Estimates for ideal, clean interfaces

Compound	Functional	Remark	Work of separation [J/m²]
ZnSe (111)A on top of CuBr (111)A	ML-r2SCAN+rVV10	-	0.96
C2/c BiO2(100) on R-3m RbLuO2(0001)	ML-r2SCAN+rVV10	-	0.95
Cu$_2$CdSiTe$_4$ (001) on top of SnF$_3$ (100)	ML-r2SCAN+rVV10	-	0.41
P6/mmm YCu5(10-10) on Pbam Ru5Si3(010)	ML-r2SCAN+rVV10	-	3.79
NiSi$_2$ (111) on top of ZnO (10-10)	ML-r2SCAN+rVV10	this method failed a lab check: work of separation	1.85
Ni$_2$Si (101) on top of Cu (111)	ML-r2SCAN+rVV10	-	3.49
InBi (102) on top of Hf (0001)	ML-r2SCAN+rVV10	-	2.1
Ca (111)/Nb-terminated aluminium diboride-type NbB$_2$ (0001)	ML-r2SCAN+rVV10	this method has passed no lab check, and failed one on pairs that react	2.15
Cmcm Y3Ge4(001) on P63/mcm Zr5Si3(10-10)	ML-r2SCAN+rVV10	-	2.55
Pt (111)/Mo-terminated A15-type Mo$_3$Si (001)	ML-r2SCAN+rVV10	this method has passed no lab check, and failed one on pairs that react	4.55
ScAs (100) on top of Zr$_2$Ni (110)	ML-r2SCAN+rVV10	-	2.32
P63/mmc La(0001) on I4/mmm Pa(110)	ML-r2SCAN+rVV10	-	2.52
TaRu (110) on top of Ag (100)	ML-r2SCAN+rVV10	-	2.95
Pm-3n Cr3Si(100) on Pm-3m Na3OCl(100)	ML-r2SCAN+rVV10	this method failed a lab check: work of separation	2.46
Pbcn W2C(101) on Im-3m Ta(110)	ML-r2SCAN+rVV10	-	5.27
In (110) on top of Mg (0001)	ML-r2SCAN+rVV10	-	1.11
Pnma SrNbO3(100) on I4/mcm CuAl2(101)	ML-r2SCAN+rVV10	-	1.85
Fm-3m Na2Se(110) on R-3m BaSiF6(10-10)	ML-r2SCAN+rVV10	-	0.49
YPt$_2$ (110) on top of YTaO$_4$ (001)	ML-r2SCAN+rVV10	this method failed a lab check: work of separation	1.49
Fm-3m Pb(100) on Pnma ZrGe(001)	ML-r2SCAN+rVV10	-	1.31
I4/m Nb5Te4(100) on Fd-3m YRh2(110)	ML-r2SCAN+rVV10	-	1.59
CaS (100) on top of SrZn$_2$P$_2$ (10-11)	ML-r2SCAN+rVV10	-	0.83
Pd$_3$B (001) on top of Ta$_3$N$_5$ (001)	ML-r2SCAN+rVV10	this method failed a lab check: work of separation	1.96
PdCoO$_2$ (0001) on top of Mo (110)	ML-r2SCAN+rVV10	-	5.82
Zr (0001)/B-terminated aluminium diboride-type AlB$_2$ (0001)	ML-r2SCAN+rVV10	this method has passed no lab check, and failed one on pairs that react	5.23
IrO$_2$ (100) on top of BaMoO$_3$ (110)	ML-r2SCAN+rVV10	-	2.63
P4/nmm ZrSiS(001) on Fm-3m TiN(100)	ML-r2SCAN+rVV10	-	0.91
Tb (10-11) on top of Ca$_4$P$_2$O (001)	ML-r2SCAN+rVV10	this method failed a lab check: work of separation	1.25
Fm-3m LaSe(100) on P-4m2 InGaSb2(001) [zincblende (100)]	ML-r2SCAN+rVV10	this method failed a lab check: work of separation	1.37
MgF$_2$ (101) on top of PbI$_2$ (0001) [4H polytype]	ML-r2SCAN+rVV10	-	0.18
Rb$_2$TeCl$_6$ (100) on top of Y$_3$TaO$_7$ (010)	ML-r2SCAN+rVV10	-	0.7
Cu$_2$CdSnTe$_4$ (101) on top of RbSmO$_2$ (0001)	ML-r2SCAN+rVV10	-	0.59